Compound, Symmetry, Method, Remark, Result
a-Zn24.2In16.1Ga4.5O55.2, -, ML-r2SCAN+rVV10, a learned potential made the glass, mean number of nearest neighbours around a cation 4.70
tetragonal IrMgScZn, "P4mm, No. 99", ML-DFT-r2SCAN, -, real part of the dielectric function at 633 nm -5.3